Surrogate-model predictions for possibly hypothetical materials (not first-principles results)

Si0.09375Ge0.90625–Al0.25Ga0.75As heterointerface grown on GaAs(001) by ML-HSE06+SOC (remark: this method failed a lab check) → conduction-band offset (Al0.25Ga0.75As minus Si0.09375Ge0.90625) 0.1 eV